According to ML-DFT (r2SCAN), v_Pt× in TaRuPt2 [I4/mmm, #139] has a change in total cell magnetization due to one vacancy of -0.009 Bohr magnetons.